Output of a DFT surrogate:

According to ML-HSE06 + spin-orbit coupling, the ZnCdSe (50% Zn)/In0.1875Al0.75Ga0.0625As0.625Sb0.375 interface, strained to InAs0.5625P0.4375 (001) (remark: this method failed a lab check) has a conduction band lineup (In0.1875Al0.75Ga0.0625As0.625Sb0.375 measured from Zn0.5Cd0.5Se) of 0.78 eV.

According to ML-HSE06 + spin-orbit coupling, ZnTe/In0.875Al0.125As on GaAs(110) (remark: this method failed a lab check) has a conduction band lineup (In0.875Al0.125As measured from ZnTe) of -0.87 eV.

According to ML-HSE06 + spin-orbit coupling, the GeSn (12.5% Sn)/Hg0.1875Cd0.5Mg0.3125S interface, strained to GaSb (001) (remark: this method failed a lab check) has a conduction band lineup (Hg0.1875Cd0.5Mg0.3125S measured from Ge0.875Sn0.125) of 0.30 eV.

At the ML-HSE06 + spin-orbit coupling level, the ZnSTe (31.25% Te)/Al0.8125Ga0.1875As0.625Sb0.375 interface, strained to In0.5Al0.5As (110) (remark: this method failed a lab check) shows a conduction band lineup (Al0.8125Ga0.1875As0.625Sb0.375 measured from ZnS0.6875Te0.3125) of 0.64 eV.